Neural-network predictions for real and hypothetical materials

When (SiO2)0.749(La2O3)0.17(TiO2)0.082 glass is calculated with ML-r2SCAN (remark: a learned potential made the glass), the formation energy is -3.18 eV/atom. When As62Sb19Te19 glass (at.%) is calculated with ML-r2SCAN+D3 (remark: a learned potential made the glass), the formation energy is 0.07 eV/atom.